README: all listed values are machine-learned estimates of what the stated method would give and should not be cited as calculations or measurements. Some random noise has been added.

In the ML-r2SCAN+rVV10 description of the Rh(111)/O-ended PtCoO2(0001) (delafossite structure) boundary decorated with a sheet density of 1.0e15 N atoms per cm² (remark: this method has passed no lab check, and failed one on pairs that react), the relaxed interfacial work of separation is 0.7 J/m2.
For the Na_i defect and the Mg-on-Si substitution side by side in SiGe, the neutral-pair binding energy expected from ML-HSE06 is about 1.82 eV.
Here the segregation energy (dopant energy at the best interface site minus that inside the semiconductor) for the C interstitial placed at the RhGe-on-Si(001) interface (remark: an idealized interface) is given by ML-r2SCAN as -2.2 eV.
For the nearest-neighbour configuration of a single H interstitial and Li at an interstitial site in silicon, the pair binding energy (neutral charge states, negative if unbound) expected from ML-HSE06 is 0.39 eV.
Result for a layer of Nb(110) on a substrate of LiTaO3(10-10) (lithium niobate structure) with a sheet density of 9.2e14 N atoms per cm² sandwiched between them (remark: this method failed a lab check: a work of adhesion's change between two substrates), ML-r2SCAN+rVV10 level, interfacial work of separation (both surfaces relaxed, impurity retained by the one that binds it more strongly): 1.7 J/m2.
As for Ta at an interstitial site as a nearest neighbour of a single Ru interstitial in La2O3 (P-3m1) (remark: all defects neutral), the pairwise binding energy with ML-HSE06 comes out at 1.0 eV.
Here the impurity-modified work of separation for Ni(111) in contact with bixbyite-type Y2O3(110) across an interface containing 5.1e14 atoms/cm² of Cl (remark: not checked against measurements) is given by ML-r2SCAN as about 0.3 J/m².
According to ML-HSE06, the defect binding energy (pair and separate parts all uncharged, positive means bound) for the nearest-neighbour configuration of Au on the W sublattice and the Ti-on-W substitution in monolayer WSe2 equals about 1.17 eV.
We consider a single H interstitial at an interface site in the TiB2 (AlB2 type)/Si(111) stack (remark: an idealized interface), for which the ML-r2SCAN minimum segregation energy (interface minus semiconductor interior, at the most favourable site) is -1.2 eV.
